Estimates, from a fitted model

Columns: ML-estimated coefficient of linear thermal expansion [ppm/°C]; ML-estimated fusion temperature [K]; ML-estimated polycrystalline bulk modulus [GPa]
MoPb2S5 = 22.5 1115 27.6
Ta2Cd9NiP6O30 = 7.1 1573 106
GaCrNiFe = 16.3 1410 161
NiTe3 = 14.8 948 55
Zr2S = 9.3 2180 129
yttrium scandium gallium garnet = 8.1 2166 167
KTa0.5P0.5O3 = 12.8 1587 75
La0.2Eu0.8 = 26.7 1080 13.1